Properties predicted by machine learning for real and hypothetical materials.

monoclinic TaON(100) with a pyrochlore Ca$_2$Ta$_2$O$_7$(100) overlayer by ML-r2SCAN+rVV10 → shortest distance across the interface 1.95 angstrom
rhombohedral CuInO$_2$(01$\bar{1}$2) with a monoclinic La$_2$Si$_2$O$_7$(011) overlayer by ML-r2SCAN+rVV10 → shortest distance across the interface 2.15 angstrom
pyrochlore Ca$_2$Nb$_2$O$_7$(110) with a rock-salt KF(100) overlayer, lattice match 2 by ML-r2SCAN+rVV10 → shortest distance across the interface 2.04 angstrom
Fm-3m NaF(100) on R-3m RbLuS2(10-14) by ML-r2SCAN+rVV10 → shortest distance across the interface 2.26 angstrom
cubic HfO$_2$(111) with a CsCl-type NdCd(110) overlayer by ML-r2SCAN+rVV10 → shortest distance across the interface 2.38 angstrom
trigonal Si$_3$N$_4$(10$\bar{1}$0) with a tetragonal Cu$_2$ZnGeSe$_4$(001) overlayer by ML-r2SCAN+rVV10 → shortest distance across the interface 1.90 angstrom
orthorhombic AgCuS(110) with a cubic ScF$_3$(110) overlayer, lattice match 2 by ML-r2SCAN+rVV10 → shortest distance across the interface 2.12 angstrom
cubic PbS(100) with a cubic Mg$_2$Sn(110) overlayer by ML-r2SCAN+rVV10 → shortest distance across the interface 2.50 angstrom
hexagonal PtSb(10$\bar{1}$0) with a rhombohedral LiPb(11$\bar{2}$0) overlayer by ML-r2SCAN+rVV10 → shortest distance across the interface 2.68 angstrom
cubic SrS(100) with a monoclinic NbAs$_2$(001) overlayer by ML-r2SCAN+rVV10 → shortest distance across the interface 2.60 angstrom
hcp Er(0001) with a rutile RuO$_2$(110) overlayer by ML-r2SCAN+rVV10 → shortest distance across the interface 2.08 angstrom
tetragonal TaP(001) with a hexagonal Hf(0001) overlayer, lattice match 2 by ML-r2SCAN+rVV10 → shortest distance across the interface 2.78 angstrom
cubic SrCl$_2$(110) with a hexagonal ZnO(11$\bar{2}$0) overlayer by ML-r2SCAN+rVV10 → shortest distance across the interface 2.33 angstrom
tetragonal CuGaSe$_2$(110) with a tetragonal CaHI(001) overlayer by ML-r2SCAN+rVV10 → shortest distance across the interface 3.68 angstrom
tetragonal MnF$_2$(101) with a hexagonal Zr(10$\bar{1}$1) overlayer by ML-r2SCAN+rVV10 → shortest distance across the interface 2.10 angstrom
cubic GaAs(110) with a cubic SrHg(111) overlayer by ML-r2SCAN+rVV10 → shortest distance across the interface 2.82 angstrom
tetragonal AlGaAs$_2$(001) [zincblende (100)] with a perovskite Ti$_3$AlC(100) overlayer by ML-r2SCAN+rVV10 → shortest distance across the interface 2.26 angstrom
P63mc AlN(11-20) on Pa-3 MgTe2(100) by ML-r2SCAN+rVV10 → shortest distance across the interface 2.12 angstrom
rhombohedral RbLuO$_2$(0001) with a fcc Pd(100) overlayer by ML-r2SCAN+rVV10 → shortest distance across the interface 3.39 angstrom
hexagonal Ta$_4$AlC$_3$(0001) with an α-V$_2$C(010) overlayer by ML-r2SCAN+rVV10 → shortest distance across the interface 2.13 angstrom
Cmcm InVO4(010) on R32 Ni3S2(10-11) by ML-r2SCAN+rVV10 → shortest distance across the interface 1.93 angstrom
orthorhombic As$_2$O$_5$(100) with a cubic TaC(100) overlayer, lattice match 2 by ML-r2SCAN+rVV10 → shortest distance across the interface 1.85 angstrom
2H-AgAlO$_2$(10$\bar{1}$0) with a trigonal MgBr$_2$(0001) overlayer by ML-r2SCAN+rVV10 → shortest distance across the interface 3.23 angstrom
cubic CaTe(100) with an orthorhombic Ca$_2$SnO$_4$(010) overlayer by ML-r2SCAN+rVV10 → shortest distance across the interface 2.23 angstrom